Estimates, from a fitted model

ML-estimated atomic volume [Å³]:
Rh₃Si₂ = 13.27
PbTiN₂ = 14.19
KCo₂C₃H₂Cl₃O = 17.49
K₂Ta₀.₉Nb₀.₁Cl₆ = 27.3
cubic SnPdYb [F-43m, no. 216] = 21.8
CeCu₁.₀₇₆₇Ag₀.₀₃₃₃As₂ = 20.1
C₂AlH₆Br₃Se = 17.34
BaSrP₂O₇ = 14.74
cubic Fe₂Al₃Ho₃O₁₂ [Ia-3d, no. 230] = 11.06
V₃Na₂KO₉ = 14.70
Fe₂PHO₃F₂ = 12.02
FeGaSi₅Cl₃O₅ = 19.22
CoTeP2 = 17.60
Co₂ScGe₂ = 14.77
In₂EuClO₄ = 15.47
V₄PrGe₂O₁₁ = 10.92